F-43m ZnS(111)A on Fm-3m SrS(100) by ML-r²SCAN+rVV10 (remark: this method failed a lab check) -> work of separation 0.77 J/m²
cubic Au(111)/rhombohedral Sr3V2O8(0001) by ML-r²SCAN+rVV10 (remark: this method failed a lab check) -> work of separation 0.55 J/m²